Surrogate-model predictions

alpha-GaN, N interstitial beside Cl replacing a N atom
functional: ML-estimated HSE06
binding energy (attraction positive) for Cl_N(+2) + N_i(-1) → Cl_N–N_i(+1): 1.62 eV

monoclinic gallium sesquioxide, interstitial vanadium atom adjacent to Fe incorporated on the Ga sublattice
functional: surrogate HSE06
pair binding energy for (Fe_Ga–vanadium_i)⁰ formed from Fe_Ga¹⁻ + vanadium_i¹⁺ (positive if bound): 0.91 eV

monoclinic HfO2 in P21/c, Mn_i defect with substitutional Mg on the Hf site as its nearest neighbour
functional: estimated HSE06
binding energy (Fermi level at mid-gap): 1.88 eV

α-quartz SiO2, Be on the Si site next to a K interstitial
functional: ML-estimated HSE06
reaction energy gain for Be_Si(-1) + K_i(+1) → Be_Si–K_i(0): 1.9 eV

rutile GeO2 in P42/mnm, Ca on Ge's site next to Mn on Ge's site
functional: surrogate HSE06
energy released by the reaction Ca_Ge(0) + Mn_Ge(+2) → Ca_Ge–Mn_Ge(+2): 0.92 eV

rutile SnO2 in P42/mnm, Fe substituting for Sn in the first coordination shell of substitutional Ga on the Sn site
functional: estimated HSE06
binding energy of the +1 complex: 0.65 eV

hafnon (HfSiO4), nearest-neighbor pair of substitutional Re on the Hf sublattice and substitutional B on the Si sublattice
functional: ML-predicted HSE06
stabilization energy of the pair in B_Si(-1) + Re_Hf(+3) → B_Si–Re_Hf(+2): 1.4 eV

litharge-type SnO, Fe at an interstitial site in the first coordination shell of the Ga_O substitutional defect
functional: ML-HSE06
reaction energy gain for Ga_O(-1) + Fe_i(+2) → Ga_O–Fe_i(+1): 1.24 eV